# Approximate values from a learned model for real and hypothetical materials (not simulated directly)

Within ML-r2SCAN+rVV10 and r2SCAN, CdFePPtSe3 [C2, no. 5] is found to have a hole polaron stabilization energy of 10.1 meV.
Within ML-r2SCAN+U, VNb3O6 [R-3] is found to have a hole polaron stabilization energy of 81 meV.
Within ML-r²SCAN, Ca3InRhO6 [R-3c] is found to have a hole polaron stabilization energy of 260 meV.
Ca2MgTe3 [P4/nnc, no. 126] was studied in ML-r²SCAN, where its hole polaron stabilization energy equals 42 meV.
Within ML-r2SCAN+rVV10 and r2SCAN, Ca2ZnSb2 [Cmc2_1, no. 36] is found to have a hole polaron stabilization energy of 12.7 meV.
Within ML-r²SCAN, Hf3MgB2N2O7 [Pc, no. 7] is found to have a hole polaron stabilization energy of 294 meV.
Within ML-r2SCAN+rVV10 and r2SCAN, Ag3ScO3 [R-3c, no. 167] is found to have a hole polaron stabilization energy of 98 meV.
Within ML-r²SCAN, ZnBeTe2 [Pmn2_1, no. 31] is found to have a hole polaron stabilization energy of 14.3 meV.
Within ML-r²SCAN, Ba2NbN3 [C2/c, no. 15] is found to have a hole polaron stabilization energy of 140 meV.
Within ML-r2SCAN+rVV10 and r2SCAN, BaSr4O5 [I4_1md, no. 109] is found to have a hole polaron stabilization energy of 274 meV.
Within ML-r²SCAN, Na4Pt2S6 [C2/m, no. 12] is found to have a hole polaron stabilization energy of 44 meV.
Within ML-r²SCAN, Na4Sb2S6 [C2/m, no. 12] is found to have a hole polaron stabilization energy of 93 meV.
Ba5ZnO6 [C2/m, no. 12] was studied in ML-r2SCAN+rVV10 and r2SCAN, where its hole polaron stabilization energy equals 238 meV.
Within ML-r²SCAN, Zn2Ga3BiP12 [P4_1, no. 76] is found to have a hole polaron stabilization energy of 8.2 meV.
Within ML-r²SCAN, CsBaPuO4 [I4mm, no. 107] is found to have a hole polaron stabilization energy of 241 meV.
Rb3SmSb2S8 [P2_1, no. 4] was studied in ML-r2SCAN+rVV10 and r2SCAN, where its hole polaron stabilization energy equals 91 meV.